ML-r²SCAN+rVV10 on a learned potential's paths predicts that vacancy-mediated O self-diffusion in monoclinic Ta2O5 in P21/m (ion charge: -2, path: the easiest) has a migration energy barrier of 1.11 eV.
ML-r²SCAN predicts that a SbTa electrode on a-SiO2 (remark: a learned potential made the glass) has a W_sep (unrelaxed) of 0.08 J/m².
ML-HSE06 predicts that CePuTcSnF14 in P-1 has an estimated electronic band gap of 1.93 eV.
ML-r²SCAN+U predicts that orthorhombic Cu2MgO3 in Cmmm has a ΔH_f of -1.48 eV/atom.
ML-HSE06 + spin-orbit coupling gives an InAs1−xSbx (x = 0.25)/InxAl1−xSb (x = 0.125) heterostructure, strained to CdSe (110) (remark: this method failed a lab check) a CBO (In0.125Al0.875Sb − InAs0.75Sb0.25) of 1.22 eV.
ML-r²SCAN predicts that monoclinic MgLa2TiO6 in C2/m (at 300 K) has an isotopically pure lattice thermal conductivity of 3.8 W m⁻¹ K⁻¹.
ML-r²SCAN predicts that a neutral Ni vacancy in Ni2HfGa in Fm-3m (Ni-rich) has a defect formation enthalpy ΔH_f of 0.52 eV.
ML-r²SCAN predicts that ZrGe2 deposited on BAs(001) has an interfacial energy σ of 0.54 J/m².
ML-HSE06 predicts that cubic Sr15PbO16 in Im-3m has a ΔH_f of -2.67 eV/atom.
ML-r²SCAN+rVV10 gives a CoSi2(111) [Fm-3m]/GaAs(110) [F-43m] stack (remark: this method failed a lab check) a work per unit area to separate the interface into two free surfaces of 1.39 J/m².
ML-r²SCAN gives the Ce–Np antisite pair in cubic Ba2CeNpO6 in Fm-3m (charge: 0) a formation energy of a close antisite pair of 0.46 eV.
ML-r²SCAN+rVV10 with HSE06 band edges predicts that the O_Br defect in orthorhombic SbOBr in Pnma (remark: further charges may be stable) has an acceptor ionization energy (0/−) of 0.61 eV.
ML-r²SCAN+rVV10 gives the (001) surface of Mg2Ga2Te5 in C2 an ionization potential of 5.61 eV.
ML-r²SCAN+rVV10 predicts that Ca3AsN in Pnma (remark: without LO-TO splitting) has an ω_max(Γ) of 490 1/cm.
ML-PBEsol gives CaSc3Ga4 in P4/mmm a compression modulus of 71 GPa.
ML-r²SCAN predicts that La2C2N in C2/m has a ΔH_f of -0.76 eV/atom.
ML-PBEsol predicts that tetragonal ScMnFe2P2 in I-4 has a shear modulus G of 107 GPa.
ML-r²SCAN+rVV10 gives a Dy(10-11) [P63/mmc]/ZrO2(100) [Pca21] stack, coincidence cell 3 (remark: this method failed a lab check) a work per unit area to separate the interface into two free surfaces of 2.58 J/m².
ML-r²SCAN gives tetragonal Y2AuAl6Si4 in P-4m2 an estimated electronic band gap of 0.00 eV.
ML-r²SCAN predicts that monoclinic Pd2SiIn2 in Cm has an estimated electronic band gap of 0.00 eV.
ML-HSE06 predicts that Cs3Pb2(CO3)3Ir in C2/m has an estimated electronic band gap of 3.48 eV.
ML-r²SCAN gives orthorhombic La12Ir5Al in Immm a ΔH_f of -0.60 eV/atom.
ML-r²SCAN predicts that the neutral V_Sr defect in orthorhombic Cu2SrO3 in Pmmn (Sr-rich) has a defect formation enthalpy ΔH_f of 7.40 eV.
ML-r²SCAN+U predicts that PtVO4 in I41md has a shear modulus G of 104 GPa.
ML-r²SCAN gives Ba3Ga2Te5S in P4/mmm a conduction-band effective mass of 0.256 m₀.
ML-r²SCAN+rVV10 gives non-crystalline Si0.58B0.31Zr0.11O1.3N0.37 (remark: a learned potential made the glass) a density of 2.61 g/cm³.
ML-r²SCAN gives cubic Ba2ThIrO6 in Fm-3m an orientation-averaged linear expansion coefficient α(300 K) of 7.3 10⁻⁶/K.
ML-RPBE predicts that the orthorhombic In3AsSe3(110) surface in Pmn21 has a RPBE adsorption energy of H of 0.32 eV.
ML-HSE06+D3 gives monoclinic LuGaTe2 in P21/m a ΔH_f of -1.00 eV/atom.
ML-r²SCAN+rVV10 predicts that non-crystalline Y2O3–Ta2O5–Al2O3 (66 mol% Y2O3, 26 mol% Ta2O5, 8 mol% Al2O3) (remark: a learned potential made the glass) has a Young's modulus of 114 GPa.
ML-r²SCAN+rVV10 predicts that triclinic C6H16F6N4O4Tc in P-1 has a conduction-band effective mass of 27.5 m₀.
an ML model of a dielectric-dependent hybrid + spin-orbit coupling predicts that a β-(AlxIn1−x)2O3 (x = 0.75)/β-AlInxGa1−xO3 (x = 0.5) heterostructure, strained to β-Ga2O3 (010) (remark: this method failed a lab check) has a CBO (β-AlIn0.5Ga0.5O3 − β-Al1.5In0.5O3) of -0.79 eV.